Within ML-r2SCAN, Ag$_{3}$GaO$_{3}$ (P4$_{2}$/mnm) is found to have a total (electronic + ionic) dielectric constant of 11.5. the hcp Os(10$\bar{1}$1)/TiSi2-type RuAl$_{2}$(101) interface was studied in ML-r2SCAN+rVV10 with HSE06 band edges (remark: this method failed a lab check), where its Schottky barrier height for electrons equals 0.78 eV. The (11-1) surface of LuYGaSbO7 (C2/c) (from the bulk band edges) was studied in ML-HSE06, where its E$_{vac}$ − E$_{VBM}$ equals 7.50 eV. Rb$_{3}$MgInGa$_{3}$ (P2$_{1}$2$_{1}$2$_{1}$) was studied in ML-HSEsol, where its estimated band gap equals 0.59 eV. The (103) face of La$_{8}$Sn$_{5}$P (I$\bar{4}$) was studied in ML-RPBE, where its DFT-RPBE adsorption energy E$_{ads}$ of N equals -2.10 eV. Ta$_{4}$TeO (P4mm) was studied in ML-r2SCAN+D4, where its rigidity modulus equals 47.3 GPa. Cd2CeSiP4 (I-4) was studied in ML-r2SCAN, where its total (electronic + ionic) dielectric constant equals 21.2. C$_{6}$H$_{8}$Br$_{2}$O$_{2}$S (P$\bar{1}$) was studied in ML-r2SCAN+rVV10, where its bulk modulus B$_{0}$ equals 11.5 GPa. Cr$_{3}$Fe$_{3}$As$_{4}$O$_{16}$ (P$\bar{3}$m1) was studied in ML-r2SCAN+U and PBEsol+U, where its total (electronic + ionic) dielectric constant equals 10.2. Within ML-r2SCAN, TmAs5S14 (C2/c) is found to have an electron effective mass of 1.73 m_e. the crystalline MoV/a-ZrO$_{2}$ interface was studied in ML-r2SCAN (remark: a learned potential made the glass), where its work of separation with slabs frozen at the interface geometry equals 3.19 J m⁻². Within ML-r2SCAN, the (111) face of HfPd$_{7}$ (Fm$\bar{3}$m) is found to have an E$_{surf}$ of 1.60 J m⁻². Within ML-r2SCAN+rVV10, Na$_{3}$Li$_{2}$Nb$_{5}$O$_{10}$ (C2/c) is found to have a lattice contribution to the thermal conductivity at 300 K (directional average, single isotope per element, r2SCAN + BTE) of 13.7 W/m-K. Within ML-HSE06, Ag vacancy in LuScInAgO4 (P63/mmc) (remark: further charges may be stable) is found to have a (0/-1) defect level above the top of the valence band of 0.12 eV. A neutral Y vacancy in Sc2Y2GaSi (P4mm) (Y-rich) was studied in ML-r2SCAN, where its defect formation energy equals 2.09 eV. K$_{3}$RbY$_{4}$Ge$_{4}$Cl$_{24}$ (P$\bar{3}$1c) was studied in ML-r2SCAN+rVV10, where its rigidity modulus equals 7.3 GPa. Zr$_{5}$Te$_{4}$ deposited on AlN(10$\bar{1}$0) was studied in ML-r2SCAN, where its energy per unit interface area equals 1.87 J m⁻². Within ML-r2SCAN, the (11$\bar{1}$) face of Sc$_{3}$PbC (C2/c) is found to have an E$_{surf}$ of 1.41 J m⁻². In and Te on each other's sites in In2TeO6 (P42/mnm) (charge: 0) was studied in ML-r2SCAN+U, where its E$_{f}$ (close antisite pair) equals 3.32 eV. Within ML-r2SCAN, a neutral Gd vacancy in Gd6SnO12 (R-3) (Gd-rich) is found to have a defect formation energy of 12.51 eV. Be$_{2}$CuNi$_{2}$PdAu$_{9}$ (I4/mmm) was studied in ML-r2SCAN, where its E$_{f}$ equals -0.08 eV/atom. P-421m BaS3(101) on Im-3m K(110) was studied in ML-r2SCAN+rVV10 (remark: this method failed a lab check), where its work of separation equals 1.00 J m⁻². Fe and Ge on each other's sites in FeGe2 (Fm-3m) (charge: 0) was studied in ML-r2SCAN, where its E$_{f}$ (close antisite pair) equals 1.94 eV. Ce2CuGe3 (P-6m2) was studied in ML-PBEsol, where its intrinsic resistivity at 300 K equals 79 μΩ cm. Within ML-r2SCAN+rVV10, C15 ScNi$_{2}$(111) grown on rock-salt MgO(100) (remark: this method failed a lab check) is found to have a work of separation of 1.21 J m⁻². amorphous Al96Sr4 oxynitride with 33% N was studied in ML-r2SCAN (remark: a learned potential made the glass), where its static dielectric constant equals 9.3. Sr vacancy diffusion in Sr$_{3}$Ga$_{2}$O$_{5}$S (P4/mmm) (ion charge: 2, path: the easiest) was studied in ML-r2SCAN on a learned potential's paths, where its E$_{m}$ equals 1.77 eV. the Al$_{0.625}$In$_{0.375}$P/Al$_{0.6875}$In$_{0.3125}$As interface on GaSb(001) was studied in ML-HSE06 + SOC (remark: this method failed a lab check), where its conduction band discontinuity ΔE$_{c}$ (positive if higher in the second layer) equals 0.18 eV. Sr2InAlO5 (I4/mmm) was studied in ML-r2SCAN, where its m$_{h}$* equals 1.07 m_e. The (11$\bar{1}$) face of V$_{15}$Ga$_{2}$Co$_{11}$Pd$_{12}$ (P1) was studied in ML-r2SCAN, where its E$_{surf}$ equals 2.13 J m⁻². Within ML-r2SCAN+rVV10, amorphous Mo25Si6In10Se59 (remark: a learned potential made the glass) is found to have a formation energy E$_{f}$ of -0.54 eV/atom. Within ML-r2SCAN, V$_\text{Y}^{0}$ in Y$_{5}$Ge$_{2}$O$_{12}$ (C2/m) (Y-rich) is found to have a defect formation energy of 12.35 eV.